Estimated by a model fitted to DFT

{"formula": "HfO2", "sg": "P21/c", "case": "Sr migration by the interstitial mechanism, monoclinic, charge +2", "xc": "ML-predicted r2SCAN", "migration enthalpy [eV]": 2.47}